Estimated by a model fitted to DFT

With surrogate r2SCAN+rVV10, we obtain for Pm-3m TiRe(100) on P-4m2 AlInAs2(100) [zincblende (110)] (remark: this method failed a lab check: work of separation) a work of separation of 3.4 J/m².

With surrogate r2SCAN+rVV10, we obtain for P6/mmm ThIr5(10-10) on P63/mmc Li3P(0001) (remark: this method failed a lab check: work of separation) a work of separation of 1.7 J/m².

Calculations on Pm-3m FeCo(110) on P4/nmm WO3(001) with surrogate r2SCAN+rVV10 (remark: this method failed a lab check: work of separation) yield a work of separation of 1.2 J/m².

Calculations on the cubic Li2Te(110)/tetragonal SnO2(100) interface with surrogate r2SCAN+rVV10 yield a work of separation of 1.2 J/m².

With surrogate r2SCAN+rVV10, we obtain for Zr(0001) on TiAl-ended Ti3AlN(001) (antiperovskite structure) (remark: this method has passed no lab check, and failed one on pairs that react) a work of separation of 3.5 J/m².

With surrogate r2SCAN+rVV10, we obtain for the cubic LaH2(111)/orthorhombic Ag3PSe4(010) interface (remark: this method failed a lab check: work of separation) a work of separation of 1.9 J/m².

Calculations on Al-terminated AlB2(0001) covered by W(110) with surrogate r2SCAN+rVV10 (remark: this method has passed no lab check, and failed one on pairs that react) yield a work of separation of 4.9 J/m².

Calculations on Ta-terminated TaB2(0001) covered by Rh(001) with surrogate r2SCAN+rVV10 (remark: this method has passed no lab check, and failed one on pairs that react) yield a work of separation of 6.7 J/m².

Calculations on the hexagonal Zr5Ge3(10-10)/orthorhombic SiSe2(010) interface with surrogate r2SCAN+rVV10 (remark: this method failed a lab check: work of separation) yield a work of separation of 2.2 J/m².

With surrogate r2SCAN+rVV10, we obtain for the hexagonal SrAgP(10-14)/cubic CsF(100) interface a work of separation of 0.6 J/m².

With surrogate r2SCAN+rVV10, we obtain for the tetragonal HgCdTe2(001) [zincblende (100)]/hexagonal BN(0001) interface a work of separation of 0.3 J/m².

With surrogate r2SCAN+rVV10, we obtain for Im-3m V(100) on Fm-3m SrF2(111) (remark: this method failed a lab check: work of separation) a work of separation of 0.7 J/m².

Calculations on P4/mmm BaNb4O6(100) on I-42m Cu2CdGeSe4(001) with surrogate r2SCAN+rVV10 (remark: this method failed a lab check: work of separation) yield a work of separation of 1.8 J/m².

Calculations on P6/mmm LaGa2(10-12) on I4/mcm Ta2B(211) with surrogate r2SCAN+rVV10 yield a work of separation of 2.9 J/m².

Calculations on the trigonal CaI2(0001)/hexagonal CaP(10-10) interface with surrogate r2SCAN+rVV10 yield a work of separation of 0.3 J/m².

With surrogate r2SCAN+rVV10, we obtain for Pm-3m HoRh(111) on Pm-3m BaSnO3(100) (remark: this method failed a lab check: work of separation) a work of separation of 3.1 J/m².

Calculations on the tetragonal MoSi2(001)/rutile-type RuO2(110) interface with surrogate r2SCAN+rVV10 yield a work of separation of 3.6 J/m².

With surrogate r2SCAN+rVV10, we obtain for the tetragonal NbP(103)/hexagonal WN(10-10) interface a work of separation of 1.2 J/m².

With surrogate r2SCAN+rVV10, we obtain for I4/mcm Nb5Si3(100) on Pm-3m YAg(110) a work of separation of 2.8 J/m².

With surrogate r2SCAN+rVV10, we obtain for P3112 V6C5(0001) on Pnma SrCaGe(100) (remark: this method failed a lab check: work of separation) a work of separation of 1.4 J/m².

With surrogate r2SCAN+rVV10, we obtain for polar orthorhombic hafnia-type ZrO2(110) covered by Ta(110) (remark: this method failed a lab check: a work of adhesion's change between two substrates) a work of separation of 2.4 J/m².

With surrogate r2SCAN+rVV10, we obtain for the β-ZrMo2O8(20-1)/tetragonal Dy2O2Te(101) interface a work of separation of 1.1 J/m².

Calculations on the face-centered cubic Pt(100)/cubic AlP(110) interface with surrogate r2SCAN+rVV10 (remark: this method failed a lab check: work of separation) yield a work of separation of 4 J/m².

Calculations on Mo2C(110) covered by Na(110) with surrogate r2SCAN+rVV10 (remark: this method has passed no lab check, and failed one on pairs that react) yield a work of separation of 1.4 J/m².